AgSe2 (space group No. 15), neutral Se vacancy, selenium chemical potential at its upper limit; ML-r²SCAN+rVV10; formation energy of the unrelaxed defect 1.38 eV
InPt5As (space group No. 123), neutral In vacancy, indium chemical potential at its upper limit; ML-r2SCAN meta-GGA; formation energy of the unrelaxed defect 3.12 eV
TaPNBr7 (space group P21/c), neutral Ta vacancy, Ta-rich; ML-r²SCAN+rVV10; formation energy of the unrelaxed defect 13.0 eV
Ag2TaVO6 (space group No. 146), neutral Ag vacancy, silver chemical potential at its upper limit; ML-r2SCAN meta-GGA; formation energy of the unrelaxed defect 1.24 eV